{"compound": "PdSnMg₃Y", "space_group": "Cmcm", "method": "ML-r²SCAN+rVV10", "elastic shear modulus [GPa]": 29.8}
{"compound": "AuY₃", "space_group": "Pm-3m", "system": "(111) surface", "method": "an ML model of the study of adsorption in HSE06+D4 (starting from r²SCAN+rVV10's structures)", "HSE06+D4 adsorption energy of hydrogen [eV]": -1.21}
{"compound": "bilayer TcTe2", "method": "ML-r²SCAN+rVV10", "remark": "this method failed a lab check", "work of separation [J m-2]": 0.329}
{"compound": "Zr₂Mo₂MgN₅", "space_group": "I4/mmm", "method": "ML-GGA-PBEsol", "predicted energy gap [eV]": 0.00}
{"compound": "glassy Al/Zr/La-doped HfO₂ (12 cation % Al, 9 cation % Zr and 3 cation % La)", "method": "ML-r²SCAN", "remark": "a learned potential made the glass", "static dielectric constant ε0": 18.7}
{"compound": "Al₀.₉₃₇₅Ga₀.₀₆₂₅As₀.₆₈₇₅P₀.₃₁₂₅/ZnSe heterostructure on Ge(001)", "method": "ML-HSE06 + spin-orbit coupling", "remark": "this method failed a lab check", "Ev(first layer) - Ev(second layer) [eV]": 0.39}
{"compound": "CsAgO(100) covered by InP(110), fit 2", "method": "ML-r²SCAN+rVV10 with HSE06 band edges", "Ev(film) - Ev(substrate) [eV]": 0.31}
{"compound": "two-layer MnBi₂Se₄ slab", "method": "ML-r²SCAN+rVV10", "remark": "this method failed a lab check", "work of separation [J m-2]": 0.296}
{"compound": "Zn₄SeTe₃", "space_group": "R3m", "system": "Se_Zn", "method": "ML-r²SCAN with HSE06 band edges", "remark": "further charges may be stable", "donor level (0/+) above Ev [eV]": 0.10}
{"compound": "interface between TiAl(101) and SiO₂(100) (rutile type)", "method": "ML-r²SCAN+rVV10 with HSE06 band edges", "electron barrier height [eV]": 2.68}
{"compound": "Cu with Mg in solid solution (650 K)", "method": "ML-r²SCAN", "free energy of solute segregation to grain boundaries [eV]": -0.46}
{"compound": "Ni5Si4", "space_group": "P21/c", "system": "(011) surface", "method": "ML-r²SCAN", "E_vac − EF [eV]": 4.78}
{"compound": "NbPd₃(001)/NaMgF₃(010) Schottky contact", "method": "ML-r²SCAN+rVV10 with HSE06 band edges", "remark": "this method failed a lab check", "electron barrier height [eV]": 2.61}
{"compound": "amorphous Sb97Na3 oxide", "method": "ML-r²SCAN", "remark": "a learned potential made the glass", "static dielectric constant ε0": 14.9}
{"compound": "SiO₂", "space_group": "P3₂21", "system": "Al_Si", "method": "ML-r²SCAN", "remark": "further charges may be stable", "acceptor level (−/0) above Ev [eV]": 2.17}
{"compound": "monolayer Bi2Te3 on NiAl(110)", "method": "ML-r²SCAN+rVV10", "unrelaxed work of adhesion [J m-2]": 1.00}
{"compound": "Zn₅Ir₈B₄", "space_group": "I4/mmm", "method": "ML-r²SCAN", "ωp [eV]": 4.11}
{"compound": "amorphous As44Se50S6", "method": "ML-r²SCAN+D3", "remark": "a learned potential made the glass", "per-atom formation energy [eV per atom]": -0.02}
{"compound": "Sn6O", "space_group": "Fddd", "system": "(103) surface", "method": "ML-GGA-PBEsol", "specific surface energy [J m-2]": 0.41}
{"compound": "GaAuCu₂", "space_group": "I-4m2", "system": "(103) surface", "method": "ML-r²SCAN", "E_vac − EF [eV]": 4.66}
{"compound": "Ta2Ru4PtIn", "space_group": "I41/amd", "system": "(102) surface", "method": "ML-r²SCAN", "E_vac − EF [eV]": 4.40}
{"compound": "glassy germanium-arsenic-selenium-sulfur (19 at.% Ge, 11 at.% As, 30 at.% Se and 40 at.% S)", "method": "ML-r²SCAN+D3", "remark": "a learned potential made the glass", "per-atom formation energy [eV per atom]": -0.15}
{"compound": "Mg8Al2Se", "space_group": "C2/m", "method": "ML-r²SCAN", "ωp [eV]": 5.16}
{"compound": "SnCa", "space_group": "Cmcm", "method": "ML-r²SCAN", "resistivity ρ at 300 K [μΩ cm]": 40.5}
{"compound": "W₄V₂O₁₇", "space_group": "C2/m", "method": "ML-r²SCAN", "remark": "without LO-TO splitting", "highest optical phonon frequency at Γ [1/cm]": 1086}
{"compound": "GaAs(001)/Ni₃Si interface", "method": "ML-r²SCAN", "specific interfacial energy [J m-2]": 1.31}
{"compound": "CrV₂Y₅C₂N₆", "space_group": "P-4m2", "method": "ML-GGA-PBEsol", "formation energy per atom [eV per atom]": -1.33}
{"compound": "Al₀.₆Zr₀.₄O₁.₂₄N₀.₃₁ on Si", "method": "ML-r²SCAN with hybrid band edges", "remark": "a learned potential made the glass; this method failed a lab check", "conduction band offset (barrier for electrons) [eV]": 1.06}
{"compound": "HfSnSi₃", "space_group": "I4mm", "method": "ML-GGA-PBEsol", "bulk modulus K [GPa]": 99}
{"compound": "Cu₂MnSc", "space_group": "Pmmm", "system": "neutral V_Mn, Mn-rich conditions", "method": "ML-r²SCAN", "E_form [eV]": 1.01}
{"compound": "amorphous Ti72As28 oxynitride with 26% N", "method": "an ML model of a learned potential", "mass density ρm [g/cm3]": 4.38}
{"compound": "ScZrAl4", "space_group": "F-43m", "method": "ML-r²SCAN", "formation energy per atom [eV per atom]": -0.55}